Estimated by a model fitted to DFT

compound	theory	remark	result
F-43m AlAs(110) on F-43m AlP(110)	ML-predicted r²SCAN+rVV10	-	work of interfacial separation 2.2 J/m²
Fm-3m Au(111) on Fd-3m CoAl2O4(111)	ML-predicted r²SCAN+rVV10	this method failed a lab check: work of separation	work of interfacial separation 0.9 J/m²
LaGa2 (10-12) [P6/mmm] on NdTe (100) [Fm-3m]	ML-predicted r²SCAN+rVV10	-	work of interfacial separation 1.4 J/m²
TiRe (100) [Pm-3m] on CaZrO3 (010) [Pnma]	ML-predicted r²SCAN+rVV10	this method failed a lab check: work of separation	work of interfacial separation 1.9 J/m²
Cr2AlC (10-10) [P63/mmc] on ThN (111) [Fm-3m]	ML-predicted r²SCAN+rVV10	-	work of interfacial separation 2.4 J/m²
P63/mmc Hf3Al3C5(0001) on P-3m1 SrMg2Bi2(0001)	ML-predicted r²SCAN+rVV10	this method failed a lab check: work of separation	work of interfacial separation 1.4 J/m²
Cr3C (001) [Pnma] on CrB (111) [Cmcm]	ML-predicted r²SCAN+rVV10	-	work of interfacial separation 6.2 J/m²
AgMg (110) in contact with MoB (110)	ML-predicted r²SCAN+rVV10	this method has passed no lab check, and failed one on pairs that react	work of separation (WoS) 2.5 J/m²
ErSb (100) [Fm-3m] on LaMg (100) [Pm-3m]	ML-predicted r²SCAN+rVV10	-	work of interfacial separation 1.5 J/m²
LaCu2 (10-11) [P6/mmm] on Mo (110) [Im-3m]	ML-predicted r²SCAN+rVV10	-	work of interfacial separation 3.1 J/m²
La (111) [Fm-3m] on Sr2Si (010) [Pnma]	ML-predicted r²SCAN+rVV10	this method failed a lab check: work of separation	work of interfacial separation 1.4 J/m²
CrB (111) [Cmcm] on BaTiO3 (100) [P4mm]	ML-predicted r²SCAN+rVV10	this method failed a lab check: work of separation	work of interfacial separation 1.7 J/m²
SiS2 (010) [Ibam] on CaMg2Bi2 (0001) [P-3m1]	ML-predicted r²SCAN+rVV10	-	work of interfacial separation 0.2 J/m²
CuS (0001) [P63/mmc] on AgCuS (001) [Cmcm]	ML-predicted r²SCAN+rVV10	this method failed a lab check: work of separation	work of interfacial separation 1 J/m²
Pm-3m Ti3InN(110) on F-43m TiCoSb(110)	ML-predicted r²SCAN+rVV10	this method failed a lab check: work of separation	work of interfacial separation 3.7 J/m²
TiAl3 (101) [I4/mmm] on PbO (100) [Pbcm]	ML-predicted r²SCAN+rVV10	this method failed a lab check: work of separation	work of interfacial separation 0.8 J/m²
NbB (001) [Cmcm] on TaNi2 (112) [I4/mmm]	ML-predicted r²SCAN+rVV10	-	work of interfacial separation 5.2 J/m²
Tl (0001) [P63/mmc] on Au (100) [Fm-3m]	ML-predicted r²SCAN+rVV10	-	work of interfacial separation 1.8 J/m²
P21/c LaTaO4(100) on Pm-3m ScF3(110)	ML-predicted r²SCAN+rVV10	-	work of interfacial separation 1 J/m²
P63/mmc PtSn(10-10) on Pnma Ru2Si(100)	ML-predicted r²SCAN+rVV10	-	work of interfacial separation 2.9 J/m²
Cmce BaSiN2(010) on F-43m BeTe(100)	ML-predicted r²SCAN+rVV10	-	work of interfacial separation 0.6 J/m²
LuS (100) [Fm-3m] on La2BiO2 (101) [I4/mmm]	ML-predicted r²SCAN+rVV10	-	work of interfacial separation 1.5 J/m²
Fm-3m HfN(100) on I4/mmm Gd2BiO2(103)	ML-predicted r²SCAN+rVV10	-	work of interfacial separation 1.8 J/m²
Pm-3m NiAl(110) on P-3m1 Ni2In3(10-10)	ML-predicted r²SCAN+rVV10	-	work of interfacial separation 2.4 J/m²